# Predictions of a model fitted to DFT for known or invented materials

compound; symmetry; theory; result
Ca2 F6 Mn2 S1; Cmcm, #63; ML-r2SCAN+U; pressure coefficient of the band gap dE_g/dP 7 meV/GPa
AlSb–InAlAs (In content 93.75%) heterointerface grown on AlSb(001); -; ML-HSE06 + spin-orbit coupling; predicted Eg(AlSb) 1.54 eV